Estimates, from a fitted model

For each compound: ML-estimated Young's modulus [GPa]; ML-estimated Debye characteristic temperature [K]; ML-estimated atomic volume [Å^3]
Ce0.86Er0.14B5.46: 272, 650, 10.25
NaCdInS3: 37.1, 220, 25.0
HfY2Re2Mn2O14: 129, 370, 12.65
ErTaTc: 125, 230, 19.77
Zr2SnSi: 174, 370, 20.0
Fe3.65Ge0.35N0.86: 181, 380, 10.92
YCo3.88Cu0.12B: 198, 440, 12.50
TiTaN3: 317, 530, 10.73
SnB2: 218, 510, 12.39
V0.33Fe0.225Ni0.225Al0.22: 207, 470, 12.50
ZrMoNi (P63/mmc, hexagonal): 171, 340, 16.08
Hf5Se33V6Zr4: 48.5, 190, 22.9
CuSrN5H: 45.1, 300, 13.30
Ta0.43Hf0.57C: 502, 570, 11.73
RhN (rhodium mononitride): 268, 460, 10.16
NdYO3: 184, 450, 14.72
Hf0.34Zr0.66B2 (P6/mmm, hexagonal): 529, 820, 10.04
Hf6V4C7N3: 412, 550, 11.20
Tm2Ga2C3: 209, 410, 14.13
Hf5CrCN5: 355, 450, 11.55
Si0.8S0.2: 87, 440, 20.3
Cr0.8Fe0.2: 278, 550, 11.99
Cu2.1GeMn0.9: 107, 290, 13.08
HfTiIrC3: 332, 470, 11.16